{"compound": "a-Ta₂O₅-Al₂O₃-SiO₂ (40.6 mol% Al₂O₃ and 11.3 mol% SiO₂, balance Ta₂O₅)", "method": "ML-r²SCAN", "remark": "a learned potential made the glass", "formation energy [eV/atom]": -3.0}
{"compound": "tetragonal SrO₂ (001) on top of monoclinic HfZrO₄ (001) [ferroelectric hafnia (100)]", "method": "ML-r2SCAN+rVV10", "remark": "this method failed a lab check", "work of separation [J/m²]": 1.0}
{"compound": "Na₃(AsN₄)₂", "space_group": "P1", "method": "ML-r²SCAN", "electron effective mass [m_e]": 2.5}
{"compound": "Fe2Ni5", "space_group": "I4/m", "system": "(210) surface", "method": "ML-r²SCAN", "adsorption energy of H by r2SCAN [eV]": -0.6}
{"compound": "NaAsTe₂", "space_group": "C2/c", "method": "ML-r²SCAN", "electronic permittivity by r2SCAN": 12}
{"compound": "CsAuTlGa₃", "space_group": "Pmc2₁", "method": "ML-r2SCAN+rVV10", "bulk modulus [GPa]": 35}
{"compound": "Co₈₂W₁₈ metallic glass", "method": "ML-r²SCAN", "remark": "a learned potential made the glass", "formation energy [eV/atom]": 0.2}
{"compound": "Fe3Pd4", "space_group": "I4/mmm", "system": "(107) surface", "method": "ML-r²SCAN", "surface energy [J/m2]": 1.7}
{"compound": "(210)-oriented B₂Pt surface", "space_group": "Pnma", "method": "ML-r²SCAN", "adsorption energy of H by r2SCAN [eV]": -0.7}
{"compound": "cubic TiN (100) contact to orthorhombic Si₂N₂O (110), fit 4", "method": "ML-r2SCAN+rVV10 with HSE06 band edges", "remark": "this method failed a lab check", "electron barrier [eV]": 3.7}
{"compound": "monolayer GaTe on MoSi2(110)", "method": "ML-r2SCAN+rVV10 with HSE06 band edges", "remark": "this method failed a lab check", "electron barrier [eV]": 0.5}
{"compound": "Mn₃RhPt₁₂", "space_group": "P4/mmm", "method": "ML-r²SCAN", "estimated band gap [eV]": 0.0}
{"compound": "Nb₄N₃", "space_group": "Pm3̄m", "method": "ML-r²SCAN", "resistivity at 300 K [μΩ cm]": 38}
{"compound": "La (lanthanum metal)", "space_group": "P6₃/mmc", "system": "dilute Zn impurity", "method": "ML-r²SCAN", "heat of solution from its element [eV]": -0.2}
{"compound": "NbCoB₃", "space_group": "Cmcm", "method": "ML-r²SCAN", "bulk modulus [GPa]": 301}
{"compound": "Pt4MnIn", "space_group": "C2/c", "system": "(110) surface", "method": "ML-r²SCAN", "work function [eV]": 4.7}